A fitted model's guesses for materials that may not exist (not first-principles results)

[ML-HSE06 + spin-orbit coupling] InAs/MgS0.5Se0.25Te0.25 heterojunction, strained to InP (110) (remark: this method failed a lab check): electron barrier from the first layer into the second layer = 1.2 eV
[ML-HSE06 + spin-orbit coupling] InP/AlAs on GaAs(001) (remark: this method failed a lab check): electron barrier from the first layer into the second layer = 0.3 eV